ML-r²SCAN+rVV10 predicts that trigonal Si3N4(10-10) grown on MgTe2(110), fit 2 (remark: this method failed a lab check) has a work of separation of 1.52 J/m².
ML-r²SCAN+rVV10 gives Sb(0001) grown on Ti(0001) (remark: this method failed a lab check) a work of separation of 2.08 J/m².